At the ML-r2SCAN level, the (11-1) surface of Ac3LuO6 [P21/c] shows an ionization potential (IP) of 4.52 eV.

At the ML-r2SCAN level, a dilute P dopant in tetragonal Sn [I41/amd] shows an enthalpy of solution from the pure element of 0.60 eV.

According to ML-r²SCAN+rVV10, amorphous N41Si32H27 at 2.261 g/cm³ (remark: a learned potential made the glass) has a Young's modulus of 116 GPa.

According to ML-HSE06, PoTe2 [C2/c] has a predicted band gap of 0.50 eV.

At the ML-r²SCAN with HSE06 band edges level, N on O's site in Ba2Mg(BO3)2 [R-3m] (remark: further charges may be stable) shows an E(0/-1) - E_VBM of 2.72 eV.

At the ML-r²SCAN with HSE06 band edges level, N_Te in monoclinic ZnCu2SiTeS3 [Cm] (remark: further charges may be stable) shows an E(0/-1) - E_VBM of 0.08 eV.

At the ML-r²SCAN+rVV10 level, the interface between Pt(111) and Ti-terminated Ti2SnC(0001) (remark: this method failed a lab check) shows a W_sep of 6.14 J/m2.

According to ML-r²SCAN+rVV10, the interface between Sb(0001) and ReB2(10−10) (remark: this method failed a lab check) has a W_sep of 1.68 J/m2.